Formula; Space group; Method; Heat of formation [eV per atom]
C5H6N10O; #2; ML-r²SCAN+rVV10; 0.06
Cu2MgO4; #29; ML-r2SCAN; -1.25